Surrogate-model predictions

formula; theory; work per unit area to separate the interface into two free surfaces [J m⁻²]
Pa-3 SrN2O6(100) on R-3c LaAlO3(01-12); surrogate r²SCAN+rVV10; 1.09